Machine-learning estimates, not calculations

We ran ML-hybrid DFT (HSE06) on In on Al's site next to K on Al's site in theta-Al2O3 (C2/m) (remark: shallow levels aren't counted) and found that its trap level Et − Ev (2+/+) is 0.27 eV.

When the complex formed by Br replacing O and the Cl interstitial in monoclinic gallium oxide is calculated with ML-predicted hybrid DFT (HSE06) (remark: shallow levels aren't counted), the trap level Et − Ev (+/0) is 3.04 eV.

We ran surrogate hybrid DFT (HSE06) on the complex formed by Sc replacing Ga and Si replacing N in gallium nitride (remark: shallow levels aren't counted) and found that its trap level Et − Ev (5+/3+) is 0.11 eV.

We ran ML-hybrid DFT (HSE06) on interstitial Fe next to interstitial Li in anatase TiO2 (I41/amd) (remark: shallow levels aren't counted) and found that its trap level Et − Ev (3+/2+) is 2.29 eV.

When the complex formed by Hf replacing Ge and Zn replacing Ge in alpha-quartz germanium dioxide is calculated with ML-hybrid DFT (HSE06) (remark: shallow levels aren't counted), the trap level Et − Ev (+/0) is 0.66 eV.

When the complex formed by Ba replacing Hf and C replacing Hf in monoclinic hafnium oxide is calculated with estimated hybrid DFT (HSE06) (remark: shallow levels aren't counted), the trap level Et − Ev (2−/4−) is 4.74 eV.

We ran surrogate hybrid DFT (HSE06) on the complex formed by Al replacing Zr and Si replacing O in HZO (Pc) (ordered alloy phase) (remark: shallow levels aren't counted) and found that its trap level Et − Ev (+/−) is 3.45 eV.

We ran ML-hybrid DFT (HSE06) on the complex formed by Mg replacing Si and a missing Hf atom in hafnon (hafnium silicate) (remark: shallow levels aren't counted) and found that its trap level Et − Ev (2+/+) is 0.58 eV.

We ran ML-estimated hybrid DFT (HSE06) on the complex formed by Mg replacing Al and an Al interstitial in aluminum nitride (remark: shallow levels aren't counted) and found that its trap level Et − Ev (2+/0) is 4.45 eV.

When the complex formed by Sn replacing Sr and the Cu interstitial in antiferrodistortive strontium titanate is calculated with estimated hybrid DFT (HSE06) (remark: shallow levels aren't counted), the trap level Et − Ev (4+/3+) is 1.44 eV.

We ran ML-predicted hybrid DFT (HSE06) on the complex formed by S replacing Si and the H interstitial in 4H-silicon carbide (P6_3mc) (remark: shallow levels aren't counted) and found that its trap level Et − Ev (0/−) is 2.7 eV.

When the complex formed by Li replacing La and N replacing O in hexagonal lanthanum oxide (P-3m1) is calculated with ML-estimated hybrid DFT (HSE06) (remark: shallow levels aren't counted), the trap level Et − Ev (2+/+) is 2.23 eV.

When the complex formed by Sr replacing Zr and Zn replacing Zr in baddeleyite (zirconia) is calculated with ML-predicted hybrid DFT (HSE06) (remark: shallow levels aren't counted), the trap level Et − Ev (0/−) is 1.11 eV.

When Br on Si's site next to O on Si's site in diamond cubic Si (Fd-3m) is calculated with surrogate hybrid DFT (HSE06) (remark: shallow levels aren't counted), the trap level Et − Ev (3+/+) is 0.34 eV.

We ran ML-predicted hybrid DFT (HSE06) on the complex formed by Hf replacing Sn and a missing Sn atom in rutile tin dioxide (remark: shallow levels aren't counted) and found that its trap level Et − Ev (+/0) is 0.83 eV.

When the complex formed by Cu replacing Si and the Cr interstitial in disilicon dinitride oxide (Cmc2_1) is calculated with estimated hybrid DFT (HSE06) (remark: shallow levels aren't counted), the trap level Et − Ev (−/2−) is 3.78 eV.